Machine-learning estimates, not calculations

Task: estimate the ML-predicted r²SCAN+rVV10 result for a Zr₅Te₄(110) [I4/m]/Li(100) [Im3̄m] junction.
Answer: W_sep 1 J m⁻²

Q: What does ML-predicted r²SCAN+rVV10 give for I4/mmm NbPd3(001) on Fm-3m Co2MnGa(100)?
A: The W_sep is 5.62 J m⁻².

Task: estimate the ML-predicted r²SCAN+rVV10 result for P63/mmc AlTi4N3(0001) on I41/amd BaCu2O2(100) (remark: this method failed a lab check: work of separation).
Answer: W_sep 2.24 J m⁻²

Q: What does ML-predicted r²SCAN+rVV10 give for a Na₂S(111) [Fm3̄m]/Ca₃Ti₂O₇(100) [Cmc2₁] junction?
A: The W_sep is 0.7 J m⁻².

Task: estimate the ML-predicted r²SCAN+rVV10 result for a NdSe(100) [Fm3̄m]/BaBiO₃(101̄) [C2/m] junction (remark: this method failed a lab check: work of separation).
Answer: W_sep 2.78 J m⁻²

Q: What does ML-predicted r²SCAN+rVV10 give for a Ba₄Sb₂O(001) [I4/mmm]/Ag₂ZnSnS₄(001) [I4̄2m] junction?
A: The W_sep is 1.37 J m⁻².

Q: What does ML-predicted r²SCAN+rVV10 give for a CaO₂(001) [I4/mmm]/MgF₂(100) [P4₂/mnm] junction?
A: The W_sep is 0.27 J m⁻².

Q: What does ML-predicted r²SCAN+rVV10 give for Ru(0001) on a BeO(112̄0) substrate (remark: this method failed a lab check: a work of adhesion's change between two substrates)?
A: The W_sep is 1.08 J m⁻².

Q: What does ML-predicted r²SCAN+rVV10 give for an YAg(111) [Pm3̄m]/K₂S(111) [Fm3̄m] junction (remark: this method failed a lab check: work of separation)?
A: The W_sep is 1.03 J m⁻².

Q: What does ML-predicted r²SCAN+rVV10 give for P-3m1 SrZn2As2(0001) on P63/mmc MoTe2(0001)?
A: The W_sep is 0.44 J m⁻².

Q: What does ML-predicted r²SCAN+rVV10 give for R-3 CaPtF6(01-12) on Pm-3m ScF3(110)?
A: The W_sep is 0.9 J m⁻².

Q: What does ML-predicted r²SCAN+rVV10 give for a Pt₂Si(112) [I4/mmm]/CaSnO₃(100) [Pnma] junction (remark: this method failed a lab check: work of separation)?
A: The W_sep is 1.73 J m⁻².

Task: estimate the ML-predicted r²SCAN+rVV10 result for I4/mcm Ta2Si(101) on I4/mmm Ba2ZrS4(001) (remark: this method failed a lab check: work of separation).
Answer: W_sep 1.49 J m⁻²

Task: estimate the ML-predicted r²SCAN+rVV10 result for I41/amd TiO2(112) on Pnma Na2S5(011).
Answer: W_sep 0.35 J m⁻²

Q: What does ML-predicted r²SCAN+rVV10 give for a VN(100) [Fm3̄m]/SnSe(010) [Cmcm] junction (remark: this method failed a lab check: work of separation)?
A: The W_sep is 0.99 J m⁻².

Q: What does ML-predicted r²SCAN+rVV10 give for a La(0001) [P6₃/mmc]/HoRh(110) [Pm3̄m] junction?
A: The W_sep is 2.29 J m⁻².

Q: What does ML-predicted r²SCAN+rVV10 give for a LaMg₂(110) [Fd3̄m]/YNiBi(110) [F4̄3m] junction (remark: this method failed a lab check: work of separation)?
A: The W_sep is 1.84 J m⁻².

Q: What does ML-predicted r²SCAN+rVV10 give for an AuZn(100) [Pm3̄m]/NaCl(110) [Fm3̄m] junction (remark: this method failed a lab check: work of separation)?
A: The W_sep is 0.5 J m⁻².

Q: What does ML-predicted r²SCAN+rVV10 give for a CrB(021) [Cmcm]/LiCoO₂(0001) [R3̄m] junction (remark: this method failed a lab check: work of separation)?
A: The W_sep is 1.08 J m⁻².

Task: estimate the ML-predicted r²SCAN+rVV10 result for a KMnF₃(111) [Pm3̄m]/UO₃(110) [Pm3̄m] junction.
Answer: W_sep 1.27 J m⁻²

Q: What does ML-predicted r²SCAN+rVV10 give for a Sr₃P₂O₈(011̄2) [R3̄m]/Y₃GaO₆(110) [Cmc2₁] junction?
A: The W_sep is 1.6 J m⁻².

Q: What does ML-predicted r²SCAN+rVV10 give for a NiMnSb(100) [F4̄3m]/TaN(112̄0) [P6̄2m] junction?
A: The W_sep is 2.6 J m⁻².

Q: What does ML-predicted r²SCAN+rVV10 give for In(101) on a Ni₂B(101) substrate (remark: this method has passed no lab check, and failed one on pairs that react)?
A: The W_sep is 2.67 J m⁻².

Task: estimate the ML-predicted r²SCAN+rVV10 result for a HfO₂(100) [P4₂/nmc]/MgBe₂N₂(0001) [P3̄m1] junction.
Answer: W_sep 1.74 J m⁻²

Q: What does ML-predicted r²SCAN+rVV10 give for a Sc₅Ge₃(101̄0) [P6₃/mcm]/Ge(110) [Fd3̄m] junction (remark: this method failed a lab check: work of separation)?
A: The W_sep is 2.73 J m⁻².

Task: estimate the ML-predicted r²SCAN+rVV10 result for Pm-3m YPt3(100) on P-6m2 MoP(10-11).
Answer: W_sep 4.02 J m⁻²

Q: What does ML-predicted r²SCAN+rVV10 give for a CuCl(110) [F4̄3m]/NdRhO₃(100) [Pnma] junction?
A: The W_sep is 1.15 J m⁻².

Task: estimate the ML-predicted r²SCAN+rVV10 result for a CuAl₂(101) [I4/mcm]/Cu₃Sn(001) [Pmmn] junction.
Answer: W_sep 2.12 J m⁻²

Task: estimate the ML-predicted r²SCAN+rVV10 result for a Nb₅Se₄(110) [I4/m]/Ti₂N(111) [P4₂/mnm] junction.
Answer: W_sep 2.38 J m⁻²

Q: What does ML-predicted r²SCAN+rVV10 give for a Ti₃AlN(110) [Pm3̄m]/TaNi₂(001) [I4/mmm] junction?
A: The W_sep is 4.73 J m⁻².

Task: estimate the ML-predicted r²SCAN+rVV10 result for I4/m Ti4O5(001) on I41md TaP(001).
Answer: W_sep 3.01 J m⁻²

Q: What does ML-predicted r²SCAN+rVV10 give for a NiSi(001) [Pnma]/SrBiO₃(010) [P2₁/c] junction (remark: this method failed a lab check: work of separation)?
A: The W_sep is 3.24 J m⁻².